Estimates for ideal, clean interfaces

| compound | method | remark | separation work [J/m2] |
|---|---|---|---|
| rhombohedral NaN3 (01-12) covered by cubic Ca (100) | ML-estimated r²SCAN+rVV10 | this method failed a lab check: work of separation | 0.55 |